Estimated by a model fitted to DFT

{"compound": "Pt3Si(110) deposited on V5Si3(101)", "method": "ML-estimated r2SCAN+rVV10", "work of separation [J m⁻²]": 4.17}
{"compound": "F-43m GaN(110) on Fm-3m LiBr(110)", "method": "ML-estimated r2SCAN+rVV10", "work of separation [J m⁻²]": 0.75}